Surrogate-model predictions (not calculations).

ML-r²SCAN run on Ac₂NCl₃ (space group P4₃2₁2, #96) finished: predicted minimum direct band gap = 3.81 eV
ML-HSE06 run on BeSc₂TiO₆ (space group Pnma, #62) finished: predicted minimum direct band gap = 5.06 eV
ML-HSE06 run on SrAcAl₃O₇ (space group Cmm2, #35) finished: predicted minimum direct band gap = 5.97 eV
ML-r²SCAN run on Gd₂Mn₂O₇ (space group P2₁, #4) finished: predicted minimum direct band gap = 1.41 eV
ML-r²SCAN run on BeInLiAs2 (space group P21/m) finished: predicted minimum direct band gap = 0.99 eV
ML-HSE06 run on Ba2Sr4Te3F6 (space group P1) finished: predicted minimum direct band gap = 3.24 eV
ML-r2SCAN+rVV10 run on Rb₂HfBi₂S₆ (space group P3̄, #147) finished: predicted minimum direct band gap = 2.35 eV
ML-r²SCAN run on FrMg(CO₃)F (space group Cc, #9) finished: predicted minimum direct band gap = 5.19 eV
ML-HSE06 run on KSrNpO₄ (space group I4mm, #107) finished: predicted minimum direct band gap = 3.04 eV
ML-HSE06 run on BaSrCu₄Ge₂Se₈ (space group Cm, #8) finished: predicted minimum direct band gap = 1.56 eV
ML-r2SCAN+U run on Ba₄Cu₃O₇ (space group P4₂/mmc, #131) finished: predicted minimum direct band gap = 1.20 eV
ML-HSE06 run on RuVCl₆ (space group P3̄1m, #162) finished: predicted minimum direct band gap = 1.54 eV